# Neural-network predictions for possibly hypothetical materials (not first-principles results)

## Pt$_2$B (0001)/ZnSiN$_2$ (100) contact
ML-r2SCAN+rVV10 with HSE06 band edges results
remark: this method failed a lab check
electron barrier: 2.78 eV

## PaAs (100)/hexagonal CdS (10$\bar{1}$0) contact
ML-r2SCAN+rVV10 with HSE06 band edges results
remark: this method failed a lab check
electron barrier: 0.07 eV

## PtIn$_2$ (111)/MgTiO$_3$ (0001) contact
ML-r2SCAN+rVV10 with HSE06 band edges results
remark: this method failed a lab check
electron barrier: 1.27 eV

## I4/mcm W5Si3(100) on F-43m AlP(110)
ML-r2SCAN+rVV10 with HSE06 band edges results
remark: this method failed a lab check
electron barrier: 0.69 eV

## Zr$_3$O (0001)/As$_2$O$_5$ (110) contact
ML-r2SCAN+rVV10 with HSE06 band edges results
remark: this method failed a lab check
electron barrier: 0.17 eV

## ScS (100)/MgO (100) contact, lattice match 2
ML-r2SCAN+rVV10 with HSE06 band edges results
remark: this method failed a lab check
electron barrier: 2.54 eV

## TaMoN (001)/rhombohedral InSe (0001) contact, lattice match 2
ML-r2SCAN+rVV10 with HSE06 band edges results
remark: this method failed a lab check
electron barrier: -0.22 eV

## CrO$_2$ (110)/Sr$_2$ZnN$_2$ (001) contact
ML-r2SCAN+rVV10 with HSE06 band edges results
remark: this method failed a lab check
electron barrier: 1.32 eV

## Pm-3n Nb3Pt(110) on Fm-3m MgSe(100)
ML-r2SCAN+rVV10 with HSE06 band edges results
remark: this method failed a lab check
electron barrier: 0.24 eV

## Ir$_4$Si$_5$ (001)/RuS$_2$ (100) contact
ML-r2SCAN+rVV10 with HSE06 band edges results
remark: this method failed a lab check
electron barrier: 0.21 eV

## AlB$_2$ (10$\bar{1}$2)/ThOS (001) contact
ML-r2SCAN+rVV10 with HSE06 band edges results
remark: this method failed a lab check
electron barrier: -0.26 eV

## Fm-3m Ag(111) on Pnnm RuAs2(010)
ML-r2SCAN+rVV10 with HSE06 band edges results
remark: this method failed a lab check
electron barrier: 0.06 eV